# Output of a DFT surrogate (not first-principles results)

## Na2CdGeS4 in I-4
ML-r²SCAN+rVV10 results
bulk modulus B_0: 34.7 GPa